Crystal & Space group & Theory & Remark & Result \\
\hline
1L PtTe$_{2}$ contacted by AuAl$_{2}$(111) & - & ML-r²SCAN+rVV10 with HSE06 band edges & this method failed a lab check & electron barrier 0.79 eV \\
monoclinic MgZn$_{4}$Ga$_{2}$Si$_{2}$N$_{8}$ & #13 & ML-r²SCAN & - & shear modulus 95 GPa \\